Surrogate-model predictions

ML-predicted r2SCAN+rVV10 gives a NiSi(111)/Nb₅Te₄(100) junction a work of separation of 0.9 J/m².
ML-predicted r2SCAN+rVV10 predicts that a Pb(100)/Na(110) junction has a work of separation of 0.9 J/m².
ML-predicted r2SCAN+rVV10 gives a TiGa₃(001)/ErMg(111) junction a work of separation of 2.7 J/m².
ML-predicted r2SCAN+rVV10 predicts that a MgPd(100)/VTc(111) junction has a work of separation of 3.8 J/m².
ML-predicted r2SCAN+rVV10 predicts that a cubic CuI(111)A/AlSb(111)A junction has a work of separation of 0.7 J/m².
ML-predicted r2SCAN+rVV10 gives a Pt₂Si(100)/CdGeAs₂(100) junction (remark: this method failed a lab check: work of separation) a work of separation of 1.8 J/m².
ML-predicted r2SCAN+rVV10 predicts that the In(101)/Ga-ended Ti₂GaC(0001) interface (remark: this method has passed no lab check, and failed one on pairs that react) has a work of separation of 1.5 J/m².
ML-predicted r2SCAN+rVV10 predicts that a NiMnSb(111)/Ti₃AlN(100) junction has a work of separation of 3.1 J/m².
ML-predicted r2SCAN+rVV10 predicts that a SmRh(100)/NbC(100) junction has a work of separation of 3.2 J/m².
ML-predicted r2SCAN+rVV10 predicts that a Ti₆Ge₅(011)/Au(110) junction has a work of separation of 3.4 J/m².
ML-predicted r2SCAN+rVV10 gives a Zr(0001)/K₂Te(110) junction (remark: this method failed a lab check: work of separation) a work of separation of 0.9 J/m².
ML-predicted r2SCAN+rVV10 predicts that a HoTl(100)/LaBi(100) junction has a work of separation of 1.5 J/m².
ML-predicted r2SCAN+rVV10 predicts that a MgPd(111)/SrCl₂(111) junction (remark: this method failed a lab check: work of separation) has a work of separation of 0.5 J/m².
ML-predicted r2SCAN+rVV10 gives the Ga(010)/MoB₂(101̄4) interface (remark: this method has passed no lab check, and failed one on pairs that react) a work of separation of 2.6 J/m².
ML-predicted r2SCAN+rVV10 predicts that a NiSi₂(111)/HoMg(110) junction has a work of separation of 2.8 J/m².
ML-predicted r2SCAN+rVV10 predicts that Im-3m Fe(110) on R-3m RbSmO2(0001) (remark: this method failed a lab check: work of separation) has a work of separation of 0.5 J/m².
ML-predicted r2SCAN+rVV10 predicts that a MoB₂(101̄1)/Bi₂Se₃(0001) junction (remark: this method failed a lab check: work of separation) has a work of separation of 1.7 J/m².
ML-predicted r2SCAN+rVV10 predicts that an YFeO₃(110)/K₂S(111) junction has a work of separation of 1.2 J/m².
ML-predicted r2SCAN+rVV10 predicts that a Ti₂GaN(0001)/NiTiO₃(0001) junction (remark: this method failed a lab check: work of separation) has a work of separation of 4 J/m².
ML-predicted r2SCAN+rVV10 gives the TiAl(101)/NiSi(011) interface (remark: this method has passed no lab check, and failed one on pairs that react) a work of separation of 3.1 J/m².
ML-predicted r2SCAN+rVV10 gives an AlNbO₄(201̄)/Sr₃P₂O₈(011̄2) junction a work of separation of 1.1 J/m².
ML-predicted r2SCAN+rVV10 predicts that a Zr₃Al₃C₅(0001)/ZnGeO₃(0001) junction (remark: this method failed a lab check: work of separation) has a work of separation of 1.8 J/m².
ML-predicted r2SCAN+rVV10 predicts that a SnTe(111)/TiS₂(0001) junction has a work of separation of 0.5 J/m².
ML-predicted r2SCAN+rVV10 predicts that a Pd(100)/CuBS₂(110) junction (remark: this method failed a lab check: work of separation) has a work of separation of 1.7 J/m².
ML-predicted r2SCAN+rVV10 predicts that a TiH₂(101)/ZnGeAs₂(110) junction (remark: this method failed a lab check: work of separation) has a work of separation of 1.2 J/m².
ML-predicted r2SCAN+rVV10 predicts that a PbI₂(0001) [4H polytype]/Ge(110) junction has a work of separation of 0.3 J/m².
ML-predicted r2SCAN+rVV10 gives a LaTe(100)/MnF₂(100) junction (remark: this method failed a lab check: work of separation) a work of separation of 1.1 J/m².
ML-predicted r2SCAN+rVV10 gives a TiTe₂(0001)/CoGe(100) junction a work of separation of 0.8 J/m².
ML-predicted r2SCAN+rVV10 predicts that a DyNiSb(110)/CaTiO₃(001) junction has a work of separation of 1.4 J/m².
ML-predicted r2SCAN+rVV10 predicts that a Zr₃AlN(021)/GeAsSe(001) junction (remark: this method failed a lab check: work of separation) has a work of separation of 2.1 J/m².
ML-predicted r2SCAN+rVV10 gives a Ni₂Ge(101)/ScS(100) junction a work of separation of 1.9 J/m².
ML-predicted r2SCAN+rVV10 predicts that an InTe(111)/ZrN(100) junction has a work of separation of 1.3 J/m².